## rhombohedral K3TaPo3Se (R3m)
ML-r²SCAN results
isotropic average of the lattice thermal conductivity tensor at 300 K without isotopic disorder (phonon Boltzmann equation, r2SCAN meta-GGA): 0.319 W/(m K)

## cubic ordered Mg0.75Zn0.25Se (P-43m)
ML-r²SCAN results
isotropic average of the lattice thermal conductivity tensor at 300 K without isotopic disorder (phonon Boltzmann equation, r2SCAN meta-GGA): 16.4 W/(m K)

## CdZnTeS (P3m1)
ML-r²SCAN results
isotropic average of the lattice thermal conductivity tensor at 300 K without isotopic disorder (phonon Boltzmann equation, r2SCAN meta-GGA): 7.2 W/(m K)

## rhombohedral Ag2ZnSiTe4 (R-3)
ML-r²SCAN results
isotropic average of the lattice thermal conductivity tensor at 300 K without isotopic disorder (phonon Boltzmann equation, r2SCAN meta-GGA): 0.68 W/(m K)

## monoclinic KMgAlAs2 (P21/c)
ML-r²SCAN results
isotropic average of the lattice thermal conductivity tensor at 300 K without isotopic disorder (phonon Boltzmann equation, r2SCAN meta-GGA): 3.7 W/(m K)

## monoclinic Mg2SnCN4 (Pc), temperature: 300
ML-r²SCAN results
isotropic average of the lattice thermal conductivity tensor at 300 K without isotopic disorder (phonon Boltzmann equation, r2SCAN meta-GGA): 18.8 W/(m K)

## BaMg3O4 (Aem2), at 300 K
ML-r²SCAN results
isotopically pure lattice thermal conductivity: 5.6 W/(m K)

## monoclinic Bi2MgPdO6 (P21/c), at 300 kelvin
ML-r²SCAN results
isotopically pure lattice thermal conductivity: 3.6 W/(m K)

## olivine-type Mg2SnS4
ML-r2SCAN+rVV10 results
isotropic average of the lattice thermal conductivity tensor at 300 K without isotopic disorder (phonon Boltzmann equation, r2SCAN meta-GGA): 3.08 W/(m K)

## monoclinic Hf2CO6 (C2/m), temperature: 300
ML-r²SCAN results
isotropic average of the lattice thermal conductivity tensor at 300 K without isotopic disorder (phonon Boltzmann equation, r2SCAN meta-GGA): 6.1 W/(m K)

## orthorhombic Sr2Sc2Te5 (Pnma), at 300 kelvin
ML-r²SCAN results
isotopically pure lattice thermal conductivity: 0.97 W/(m K)

## KTaB2O6 (Cmc21)
ML-r²SCAN results
isotropic average of the lattice thermal conductivity tensor at 300 K without isotopic disorder (phonon Boltzmann equation, r2SCAN meta-GGA): 1.94 W/(m K)

## cubic Ba2RuTeO6 (Fm-3m), at 300 kelvin
ML-r2SCAN+U results
isotopically pure lattice thermal conductivity: 3.6 W/(m K)

## AgCu2PS4 (Pmn21)
ML-r²SCAN results
isotropic average of the lattice thermal conductivity tensor at 300 K without isotopic disorder (phonon Boltzmann equation, r2SCAN meta-GGA): 1.26 W/(m K)

## CdC6O4N4 (C2/c), temperature: 300
ML-r²SCAN results
isotropic average of the lattice thermal conductivity tensor at 300 K without isotopic disorder (phonon Boltzmann equation, r2SCAN meta-GGA): 1.27 W/(m K)

## BaLa12Ni3O28 (C2/c), at 300 K
ML-r²SCAN results
isotopically pure lattice thermal conductivity: 2.61 W/(m K)

## monoclinic GdMgB5O10 (P21/c), temperature: 300
ML-r²SCAN results
isotropic average of the lattice thermal conductivity tensor at 300 K without isotopic disorder (phonon Boltzmann equation, r2SCAN meta-GGA): 5.5 W/(m K)

## hexagonal AgYS2 (P63mc), temperature: 300
ML-r²SCAN results
isotropic average of the lattice thermal conductivity tensor at 300 K without isotopic disorder (phonon Boltzmann equation, r2SCAN meta-GGA): 1.30 W/(m K)

## NaLi2In3Rh4F24 (R-3), at 300 K
ML-r²SCAN results
isotopically pure lattice thermal conductivity: 2.55 W/(m K)

## monoclinic AgLa(MoO4)2 (C2/m), at 300 kelvin
ML-r²SCAN results
isotopically pure lattice thermal conductivity: 1.25 W/(m K)

## orthorhombic Mg2VN3 (F222)
ML-r2SCAN+rVV10 results
isotropic average of the lattice thermal conductivity tensor at 300 K without isotopic disorder (phonon Boltzmann equation, r2SCAN meta-GGA): 23.3 W/(m K)

## monoclinic Ba2SnP2 (P21/c), at 300 kelvin
ML-r2SCAN+rVV10 results
isotopically pure lattice thermal conductivity: 1.98 W/(m K)

## tetragonal Lu2CrO6 (P42/mnm)
ML-r²SCAN results
isotropic average of the lattice thermal conductivity tensor at 300 K without isotopic disorder (phonon Boltzmann equation, r2SCAN meta-GGA): 4.8 W/(m K)

## AlCd2BiSb2S2 (R3), temperature: 300
ML-r²SCAN results
isotropic average of the lattice thermal conductivity tensor at 300 K without isotopic disorder (phonon Boltzmann equation, r2SCAN meta-GGA): 3.19 W/(m K)

## Cs5SiAs3 (Pnma), at 300 K
ML-r2SCAN+rVV10 results
isotopically pure lattice thermal conductivity: 0.33 W/(m K)

## monoclinic MgAl4Si2SnP8 (Pc)
ML-r²SCAN results
isotropic average of the lattice thermal conductivity tensor at 300 K without isotopic disorder (phonon Boltzmann equation, r2SCAN meta-GGA): 14.5 W/(m K)

## LaGaTeO6 (P-31c), at 300 K
ML-r²SCAN results
isotopically pure lattice thermal conductivity: 6.7 W/(m K)

## CdCu2Ge6SeS9 (P-1)
ML-r2SCAN+rVV10 results
isotropic average of the lattice thermal conductivity tensor at 300 K without isotopic disorder (phonon Boltzmann equation, r2SCAN meta-GGA): 2.00 W/(m K)

## K4HgGa12As6P4 (I-42m)
ML-r²SCAN results
isotropic average of the lattice thermal conductivity tensor at 300 K without isotopic disorder (phonon Boltzmann equation, r2SCAN meta-GGA): 2.82 W/(m K)

## orthorhombic Ag3B5O9 (P212121), temperature: 300
ML-r²SCAN results
isotropic average of the lattice thermal conductivity tensor at 300 K without isotopic disorder (phonon Boltzmann equation, r2SCAN meta-GGA): 1.20 W/(m K)

## AgCuSi2Se4 (I-4), at 300 K
ML-r²SCAN results
isotopically pure lattice thermal conductivity: 1.01 W/(m K)

## tetragonal NiSe2 (I4122), temperature: 300
ML-r2SCAN+rVV10 results
isotropic average of the lattice thermal conductivity tensor at 300 K without isotopic disorder (phonon Boltzmann equation, r2SCAN meta-GGA): 8.3 W/(m K)